Within ML-r2SCAN+rVV10, K2Zr7Se5S10 (C2/c, no. 15) is found to have a predicted Eg of 1.36 eV.

Within ML-DD-r2SCANH with spin-orbit coupling, NiTiTaO6 (P42nm, no. 102) is found to have a predicted Eg of 1.78 eV.

Within ML-r²SCAN, W2Ti (P-1, no. 2) (remark: without LO-TO splitting) is found to have an ω_max(Γ) of 283 cm-1.

Within ML-r²SCAN, the ScB12–InAlAs2(110) interface is found to have a specific interface energy γi of 1.67 J/m2.

Within ML-HSE06 with spin-orbit coupling where it matters, averaged at 300 K, over all directions, ZnScInS4 (Imma, no. 74) is found to have a HSE06 mean hole effective mass mh* of 0.83 m0.

RuTe7Se4O28 (P1, no. 1) was studied in ML-r2SCAN+rVV10, where its predicted Eg equals 1.01 eV.

OsOF2 (Immm) was studied in ML-HSE, where its high-frequency dielectric constant equals 12.0.

Within ML-r2SCAN with hybrid band edges, a TaO2.14N0.24/monolayer WSe2 gate stack (remark: a learned potential made the glass; this method failed a lab check) is found to have a conduction band offset (CBO, Ta1O2.14N0.24 relative to WSe2) of 0.14 eV.

Within ML-r2SCAN with HSE06's shift, amorphous zirconium yttrium silicon oxynitride (Zr0.63Y0.31Si0.06O1.001N0.563) (remark: a learned potential made the glass; this method failed a lab check) is found to have a predicted optical gap E_opt from Tauc extrapolation of 3.40 eV.

the interface of In0.5625Ga0.4375As0.25Sb0.75 with In0.1875Al0.4375Ga0.375Sb, strained to InAs (110) was studied in ML-HSE06 with spin–orbit coupling (remark: this method failed a lab check), where its ΔEv (In0.5625Ga0.4375As0.25Sb0.75 relative to In0.1875Al0.4375Ga0.375Sb) equals 0.10 eV.

Within ML-optB86b-vdW, Ti2Mo3Se5S5 (P63mc) is found to have a ΔEf of -0.96 eV/atom.

Within ML-r2SCAN+U+rVV10 and HSE06, Li4CrOsO6 (C2, no. 5) is found to have a high-frequency dielectric constant of 4.52.

Li2MoP5O15 (P21/m, no. 11) was studied in ML-r2SCAN+U, where its electron effective mass equals 2.54 m0.

Si on Al's site in Co2AlSiS4 (Pmn21) was studied in ML-HSE (remark: further charges may be stable), where its (+/0) charge transition level above the VBM equals 1.37 eV.

The Te self-interstitial (Te_i) in Mg3ZnTe4 (Pmmm, no. 47) was studied in ML-r2SCAN with HSE06 band edges (remark: further charges may be stable), where its (0/-) charge transition level above the VBM equals 1.14 eV.

Zn0.625Mg0.375S0.9375Te0.0625/AlAs on Ge(110) was studied in ML-HSE06 with spin–orbit coupling (remark: this method failed a lab check), where its ΔEv (Zn0.625Mg0.375S0.9375Te0.0625 relative to AlAs) equals -1.03 eV.

InPO4 (I-4) was studied in ML-r²SCAN, where its κL (avg., isotopically pure, 300 K, r2SCAN-BTE) equals 2.46 W/(m·K).

PrAu3O6 (Pm) was studied in ML-r²SCAN, where its high-frequency dielectric constant equals 6.32.

Within ML-r2SCAN with HSE06 band edges, IrSi on N-terminated diamond(001) (remark: this method failed a lab check) is found to have an n-type Schottky barrier height of 3.27 eV.

the Li(110)–B-ended HfB2(0001) interface was studied in ML-r2SCAN+rVV10 (remark: this method failed a lab check), where its work of separation W_sep equals 3.95 J/m2.

HfAuAl (F-43m) was studied in ML-r²SCAN, where its effective mass of a hole (m*h) equals 1.06 m0.

Within ML-r²SCAN, B8Te3SeS8 (R-3c) is found to have an electron effective mass of 0.77 m0.

Within ML-r2SCAN with HSE06 band edges, the ScCu2Ga–AlN(10-10) interface (remark: this method failed a lab check) is found to have an n-type Schottky barrier height of 2.44 eV.

a LiSb3O4I2(111) slab (Amm2, no. 38) was studied in ML-r2SCAN+rVV10, where its surface energy γ equals 0.44 J/m2.